compound & symmetry & theory & remark & result \\
\hline
Rh$_{2}$Ir$_{3}$Ga$_{2}$ & I4/mmm & ML-r2SCAN & - & mean linear thermal expansion at 300 K 8.8 ppm/K \\
Si(001) covered by CuTe & - & ML-r2SCAN with HSE06 band edges & this method failed a lab check & electron barrier 0.37 eV \\
Al$_{2}$Be$_{11}$Si$_{11}$P$_{24}$(011) surface & P1 & ML-r2SCAN & - & surface energy 1.22 J/m2 \\
Si$_{0.78125}$Ge$_{0.125}$Sn$_{0.09375}$–Si$_{1-x}$Ge$_{x}$ (x = 0.28125) heterointerface on a (001) Si$_{0.71875}$Ge$_{0.1875}$Sn$_{0.09375}$ substrate & - & ML-HSE06 with spin–orbit coupling & this method failed a lab check & hole barrier from the first layer into the second 0.03 eV \\